Within ML-r2SCAN meta-GGA, boron in nickel at 400 K is found to have a ΔG$_{seg}$ at grain boundaries of -1.62 eV.
cubic palladium(100) on a triclinic HZO(101) [baddeleyite (-101)] substrate was studied in ML-r2SCAN+rVV10 with HSE06 band edges (remark: this method failed a lab check), where its φ$_{Bn}$ equals 2.47 eV.
the (11$\bar{3}$) SrW$_2$O$_8$ surface in P2/c was studied in ML-r2SCAN meta-GGA, where its surface energy equals 0.32 J m-2.
Hydrogen in an interstitial position in Rb$_2$Pd$_3$Se$_4$ in Fddd was studied in ML-HSE06 hybrid DFT (remark: further charges may be stable), where its transition level ε(0/+) measured from the VBM equals 0.96 eV.
Mg$_3$Ni$_2$Al in Fd$\bar{3}$m was studied in ML-r2SCAN meta-GGA, where its enthalpy of formation equals -0.29 eV atom⁻¹.
Ba$_2$SrSi$_4$ in P4$_2$/mnm was studied in ML-r2SCAN meta-GGA, where its predicted E$_g$ equals 0.00 eV.
Within ML-r2SCAN meta-GGA, a neutral calcium vacancy in CaCd$_2$O$_3$ in Cmc2$_1$ (Ca-rich) is found to have a defect formation enthalpy ΔH$_f$ of 9.50 eV.
Within ML-r2SCAN meta-GGA, an isolated Pd solute atom in Re in P6$_3$/mmc is found to have a dissolution energy from the elemental solute of 0.30 eV.